Machine-learned estimates follow: all values approximate what the named method would give, and none is a calculation or measurement. Some random noise has been added.

The ML-predicted HSE06 defect binding energy (pair and separate parts all uncharged, positive means bound) for Al2O3 (R-3c) containing an interstitial S atom and interstitial Cu as nearest neighbours is 4.57 eV.
In this work, the pairwise binding energy for a complex of the Cr interstitial and Fe substituting for Ti at nearest-neighbour separation in tetragonal SrTiO3 (remark: all defects neutral) at the ML-predicted HSE06 level is 4.6 eV.
The pair binding energy (energy of the isolated neutral defects minus that of the neutral pair) that ML-predicted HSE06 assigns to SiGe, ordered as zinc blende (the real alloy is random) containing the La_Ge substitutional defect and one Ru atom in an interstitial position as nearest neighbours is about 2.49 eV.
Within the ML-predicted HSE06 approximation, the pair binding energy for Li occupying one Si site in the first coordination shell of Sc at an interstitial site in SiGe (remark: all defects neutral) takes the value 2.7 eV.
For reference, the ML-predicted r2SCAN interfacial dopant segregation energy for FeCo2Si on Si(110) with B on the Si sublattice at the interface (remark: an idealized interface) is -0.5 eV.
In the ML-predicted r2SCAN description of the Zr2Si/Ge(111) heterointerface hosting the N interstitial (remark: an idealized interface), the solute segregation energy (energy with the dopant at its preferred interface site less that with it in the semiconductor) is -4.0 eV.
Going by ML-predicted HSE06, the pair binding energy (neutral charge states, negative if unbound) for substitutional Nb immediately neighbouring Mo at an interstitial site in Ge (Fd-3m) should be 1.7 eV.
Checked the ML-predicted r2SCAN+rVV10 work of separation after relaxation for Ga(010) on MgF2(100) (rutile structure) with B at a dose of 1.4e15 cm^-2 between them (remark: this method failed a lab check: a work of adhesion's change between two substrates) and got 0.3 J/m2.
Q: What is the ML-predicted HSE06 neutral-pair binding energy (positive when the pair is more stable than its separate neutral parts) for a single P atom replacing Ge as a nearest neighbour of substitutional S on the O site in GeO2 (P3121)? A: about -0.2 eV.
For the Mn interstitial paired with the Sr_Si substitutional defect at nearest-neighbour distance in silicon, the ML-predicted HSE06 binding energy (cost of moving the two defects far apart, all species neutral) is 2.34 eV.
When an interstitial Ru atom at the plane of contact between Zr5Ge3 and Si(001) (remark: an idealized interface) is treated with ML-predicted r2SCAN, the segregation energy is -2.9 eV.
The ML-predicted r2SCAN functional places the relaxed work of separation (impurity left on the energetically preferred surface) for a layer of Al(001) on a substrate of C49-type TiSi2(001) with C impurities at 5.3e14 cm⁻² sandwiched between them (remark: not checked against measurements) at about 1.9 J/m².
Evaluating the interface segregation energy (lowest-energy interface site minus semiconductor bulk site) for a single B interstitial at the interface of Si(001) with an overlayer of Ca5Ge3 (remark: an idealized interface) with ML-predicted r2SCAN gives -2.9 eV.
Q: What is the ML-predicted HSE06 defect-pair binding energy (all species neutral, positive for attraction) for the As_O substitutional defect and an extra Zn atom between lattice sites on neighbouring sites in α-Al2O3? A: 4.77 eV.
